| crystal | space group | system | functional | remark | result |
|---|---|---|---|---|---|
| Sr2ZnTe2Se | R-3 | - | ML-G0W0 with spin-orbit coupling | - | estimated band gap 2.95 eV |
| InAs(111)A deposited on KMgF3(100) | - | - | ML-r2SCAN+rVV10 | this method failed a lab check | work of separation 0.46 J/m² |
| Ta2W2O11 | R-3m | - | ML-r2SCAN meta-GGA | - | electronic permittivity 3.95 |
| La6RuAg2 | P21/c | - | ML-r2SCAN meta-GGA | - | shear modulus 11.6 GPa |
| Rb6Ge2Pb4Se3 | P-1 | neutral vacant Se site, Se-rich | ML-r2SCAN+rVV10 | - | formation energy 3.35 eV |
| indium in gold at 450 K | - | - | ML-r2SCAN meta-GGA | - | free energy of segregation to grain boundaries -0.27 eV |
| GaTlGeF6 | C2 | - | ML-r2SCAN meta-GGA | - | hole mass 5.0 m_e |
| barium indium selenide BaIn2Se4 | I422 | (211) surface plane | ML-r2SCAN meta-GGA | - | surface energy 0.38 J/m2 |
| Ca2Si2HAuC4 | C2/m | Ge incorporated on the C sublattice, Δμ at the growth limit of lowest defect ΔHf | ML-r2SCAN with HSE06 band edges | further charges may be stable | formation energy with Fermi level in mid gap 2.42 eV |
| intermetallic La3Au8 | P42mc | - | ML-r2SCAN meta-GGA | - | plasma frequency 3.32 eV |
| potassium tantalum vanadium oxide KTaV2O8 | Pnma | - | ML-r2SCAN+rVV10 | - | shear modulus 25.0 GPa |
| rubidium aluminum sulfide RbAlS2 | I-42d | Sr incorporated on the Rb sublattice, Δμ at the growth limit of lowest defect ΔHf | ML-r2SCAN with HSE06 band edges | further charges may be stable | formation energy with Fermi level in mid gap 0.16 eV |